Learned estimates of DFT results (not first-principles results)

Q: What does ML-DFT-HSE06 give for CaPtGa2O5 (P21/c)?
A: The electronic permittivity is 4.02.

Task: estimate the ML-DFT-r2SCAN result for C12H8CaN2O6 (P21/c).
Answer: electronic permittivity 2.94

Q: What does ML-HSE06, on the structure from r²SCAN give for Pd3Ge2O11 (C2/c)?
A: The electronic permittivity is 7.92.

Q: What does ML-r²SCAN+U and HSE06 give for Sr3MgCoO6 (P3m1)?
A: The electronic permittivity is 4.23.

Task: estimate the ML-DFT-HSE06 result for Ra2PbO4 (I4/mmm).
Answer: electronic permittivity 4.41

Q: What does ML-DFT-HSE06 give for Y2Pb2O7 (Fd-3m)?
A: The electronic permittivity is 4.61.

Task: estimate the ML-DFT-HSE06 result for AcCoO3 (I213).
Answer: electronic permittivity 5.93

Task: estimate the ML-r²SCAN and r²SCAN+rVV10 result for C3H6IN3S2 (C2/c).
Answer: electronic permittivity 3.54

Task: estimate the ML-DFT-r2SCAN result for BaSi2N2O4 (P-1).
Answer: electronic permittivity 3.01

Q: What does ML-DFT-HSE06 give for CdAl2O4 (R-3m)?
A: The electronic permittivity is 3.04.

Q: What does ML-DFT-r2SCAN give for Ca2Pd3O8 (R-3m)?
A: The electronic permittivity by r2SCAN is 6.22.

Task: estimate the ML-DFT-r2SCAN result for AgMg2InSe4 (I-42m).
Answer: electronic permittivity 5.56

Task: estimate the ML-DFT-r2SCAN result for Ce3PtO8 (I-42m).
Answer: electronic permittivity by r2SCAN 7.80

Q: What does ML-DFT-HSE06 give for Ca2MgN2 (P-4)?
A: The electronic permittivity is 5.30.

Task: estimate the ML-DFT-r2SCAN result for SrMnAsF (C2/m).
Answer: electronic permittivity by r2SCAN 6.61

Q: What does ML-DFT-r2SCAN give for Li7AmO6 (R3)?
A: The electronic permittivity is 3.74.

Task: estimate the ML-DFT-r2SCAN result for MnAuF5 (P-1).
Answer: electronic permittivity 4.13

Task: estimate the ML-DFT-r2SCAN result for Ag2Ga2Te3S (C2).
Answer: electronic permittivity by r2SCAN 9.0

Task: estimate the ML-r²SCAN and HSE06 result for CaPbAlTaO6 (R3).
Answer: electronic permittivity 4.58

Q: What does ML-DFT-HSE06 give for Rb7Gd8AgSe16 (R-3m)?
A: The electronic permittivity is 5.26.

Task: estimate the ML-DFT-HSE06 result for Na(HgF4)F (P4/n).
Answer: electronic permittivity 2.80

Q: What does ML-DFT-HSE06 give for Y2AlSbO7 (Imma)?
A: The electronic permittivity is 3.65.

Task: estimate the ML-r²SCAN and HSE06 result for Eu7H2F12 (P-6).
Answer: electronic permittivity 2.85

Task: estimate the ML-DFT-r2SCAN result for Ra2PdO3 (Immm).
Answer: electronic permittivity by r2SCAN 5.74

Q: What does ML-DFT-HSE06 give for RbYS2 (R-3m)?
A: The electronic permittivity is 4.29.

Task: estimate the ML-PBEsol+U result for Ca2GaReO6 (P21/c).
Answer: electronic permittivity 6.60

Task: estimate the ML-DFT-HSE06 result for SrSiF6 (Fm-3m).
Answer: electronic permittivity 1.86

Task: estimate the ML-DFT-HSE06 result for SrGdMgBO5 (P-1).
Answer: electronic permittivity 3.34

Task: estimate the ML-DFT-HSE06 result for BeGeB2N4 (I-4).
Answer: electronic permittivity 4.78

Q: What does ML-DFT-HSE06 give for Sm2HgS4 (Pnma)?
A: The electronic permittivity is 5.75.

Q: What does ML-DFT-HSE06 give for Na2Tl3GaAgF11 (Imm2)?
A: The electronic permittivity is 2.65.

Task: estimate the ML-DFT-r2SCAN result for K3SbTe3 (P213).
Answer: electronic permittivity 4.90